Values estimated by a neural network for real and hypothetical materials (not calculations):

Q: What does an ML model of a dielectric-dependent hybrid + spin-orbit coupling give for the interface of β-Ga<sub>2</sub>O<sub>3</sub> with β-AlGaO<sub>3</sub> on β-AlIn<sub>0.5</sub>Ga<sub>0.5</sub>O<sub>3</sub>(001) (remark: this method failed a lab check)?
A: The conduction band discontinuity ΔE<sub>c</sub> (positive if higher in β-AlGaO<sub>3</sub>) is 0.9 eV.